Estimates for ideal, clean interfaces

the cobalt aluminide (110)/ruthenium diboride-structured osmium diboride (210) interface was studied in ML-predicted r2SCAN+rVV10 (remark: this method has passed no lab check, and failed one on pairs that react), where its separation work equals 3.6 J/m^2.
Within ML-predicted r2SCAN+rVV10, I-42d AgGaTe2(110) on P42/mnm GeO2(100) is found to have an ideal work of separation (W_sep) of 0.4 J/m^2.
tetragonal lead titanate (100) on top of bismuth diselenide (100) was studied in ML-predicted r2SCAN+rVV10, where its ideal work of separation (W_sep) equals 0.8 J/m^2.
Within ML-predicted r2SCAN+rVV10, chromium tetraboride (100) on top of HfIr3 (100) is found to have an ideal work of separation (W_sep) of 6.4 J/m^2.
Within ML-predicted r2SCAN+rVV10, NbIr3 (100) on top of antimony trisulfide (101) (remark: this method failed a lab check: work of separation) is found to have an ideal work of separation (W_sep) of 2.9 J/m^2.
nickel (111) on top of Mg2NF (100) was studied in ML-predicted r2SCAN+rVV10 (remark: this method failed a lab check: work of separation), where its ideal work of separation (W_sep) equals 1.5 J/m^2.
hexagonal carbon (0001) on top of cesium peroxide (010) was studied in ML-predicted r2SCAN+rVV10 (remark: this method failed a lab check: work of separation), where its ideal work of separation (W_sep) equals 0.4 J/m^2.
Within ML-predicted r2SCAN+rVV10, tantalum hemicarbide (01-11) on top of lithium (110) is found to have an ideal work of separation (W_sep) of 2.2 J/m^2.
Within ML-predicted r2SCAN+rVV10, Mg(0001) on MoO2(100) (tugarinovite structure) (remark: this method has passed no lab check, and failed one on pairs that react) is found to have a separation work of 1.9 J/m^2.
Within ML-predicted r2SCAN+rVV10, Co2MnGa (110) on top of silver gallium sulfide (101) (remark: this method failed a lab check: work of separation) is found to have an ideal work of separation (W_sep) of 1.7 J/m^2.
Within ML-predicted r2SCAN+rVV10, the lead (001)/orthorhombic perovskite-structured calcium zirconate (001) interface (remark: this method failed a lab check: a work of adhesion's change between two substrates) is found to have a separation work of 0.4 J/m^2.
tin (101) on top of copper indium sulfide (101) was studied in ML-predicted r2SCAN+rVV10 (remark: this method failed a lab check: work of separation), where its ideal work of separation (W_sep) equals 0.8 J/m^2.
Within ML-predicted r2SCAN+rVV10, β-Co (111) on top of iron monostannide (20-21) is found to have an ideal work of separation (W_sep) of 3.2 J/m^2.
terbium arsenide (100) on top of nickel monosilicide (011) was studied in ML-predicted r2SCAN+rVV10, where its ideal work of separation (W_sep) equals 1.7 J/m^2.
Ca(111) on GeO2(0001) (quartz structure) was studied in ML-predicted r2SCAN+rVV10 (remark: this method failed a lab check: a work of adhesion's change between two substrates), where its separation work equals 1.7 J/m^2.
Within ML-predicted r2SCAN+rVV10, the cerium (001)/zircon-structured yttrium orthovanadate (110) interface (remark: this method failed a lab check: a work of adhesion's change between two substrates) is found to have a separation work of 1.7 J/m^2.
Within ML-predicted r2SCAN+rVV10, scandium monosulfide (100) on top of lanthanum phosphide (100) (remark: this method failed a lab check: work of separation) is found to have an ideal work of separation (W_sep) of 0.8 J/m^2.
Within ML-predicted r2SCAN+rVV10, Pm-3n Nb3Ge(110) on Cmcm La3TaO7(100) (remark: this method failed a lab check: work of separation) is found to have an ideal work of separation (W_sep) of 1.9 J/m^2.
MgCu2 (100) on top of molybdenum digermanide (101) was studied in ML-predicted r2SCAN+rVV10, where its ideal work of separation (W_sep) equals 2.6 J/m^2.
PrCd (110) on top of V3S (110) was studied in ML-predicted r2SCAN+rVV10, where its ideal work of separation (W_sep) equals 2.3 J/m^2.
Within ML-predicted r2SCAN+rVV10, niobium gallium carbide (0001) on top of gallium arsenide (111)A (remark: this method failed a lab check: work of separation) is found to have an ideal work of separation (W_sep) of 3.1 J/m^2.
Within ML-predicted r2SCAN+rVV10, hexagonal niobium nitride (10-11) on top of AlGaAs2 (112) [zincblende (110)] (remark: this method failed a lab check: work of separation) is found to have an ideal work of separation (W_sep) of 2.2 J/m^2.
Within ML-predicted r2SCAN+rVV10, CoPt (001) on top of indium phosphate (010) (remark: this method failed a lab check: work of separation) is found to have an ideal work of separation (W_sep) of 1.5 J/m^2.
Within ML-predicted r2SCAN+rVV10, Pm (0001) on top of HgIn (11-20) is found to have an ideal work of separation (W_sep) of 2.3 J/m^2.
strontium hafnate (010) on top of barium molybdate (001) was studied in ML-predicted r2SCAN+rVV10, where its ideal work of separation (W_sep) equals 1.5 J/m^2.
Within ML-predicted r2SCAN+rVV10, Mo3Ga (110) on top of potassium hexachlorostannate (110) (remark: this method failed a lab check: work of separation) is found to have an ideal work of separation (W_sep) of 1.8 J/m^2.
Within ML-predicted r2SCAN+rVV10, Cu3Au (100) on top of NbIr (101) is found to have an ideal work of separation (W_sep) of 3.8 J/m^2.
Within ML-predicted r2SCAN+rVV10, PrCd (111) on top of zirconium dihydride (101) is found to have an ideal work of separation (W_sep) of 1.5 J/m^2.
Within ML-predicted r2SCAN+rVV10, ScRh3 (110) on top of scandium monogermanide (111) is found to have an ideal work of separation (W_sep) of 3.8 J/m^2.
Within ML-predicted r2SCAN+rVV10, Cu3Au (111) on top of ScNiBi (100) (remark: this method failed a lab check: work of separation) is found to have an ideal work of separation (W_sep) of 2.1 J/m^2.
the copper (111)/FeSi-structured rhodium silicide (110) interface was studied in ML-predicted r2SCAN+rVV10 (remark: this method has passed no lab check, and failed one on pairs that react), where its separation work equals 3.1 J/m^2.
Within ML-predicted r2SCAN+rVV10, Pm-3m CuAu3(111) on Pnma LaGaO3(110) (remark: this method failed a lab check: work of separation) is found to have an ideal work of separation (W_sep) of 0.8 J/m^2.